Q: What does ML-r2SCAN give for Si0.58Ti0.37Al0.05O1.225N0.5 glass (remark: a learned potential made the glass)?
A: The static dielectric constant is 10.7.